{"compound": "Ba8DySe8", "space_group": "Fm-3m", "method": "ML-DFT (r2SCAN)", "A^U": 1.29}